Machine-learning estimates for real and hypothetical materials (not first-principles results).

Crystal, Functional, Remark, Result
Hg0.0625Zn0.625Cd0.3125S–In0.4375Ga0.5625As heterointerface (substrate: ZnSe(001)), ML-HSE06+SOC, this method failed a lab check, band offset CBM(In0.4375Ga0.5625As) − CBM(Hg0.0625Zn0.625Cd0.3125S) -0.2 eV
In0.5625Ga0.4375As/In0.25Ga0.75P0.125Sb0.875 on InP(001), ML-HSE06+SOC, this method failed a lab check, band offset CBM(In0.25Ga0.75P0.125Sb0.875) − CBM(In0.5625Ga0.4375As) 0.7 eV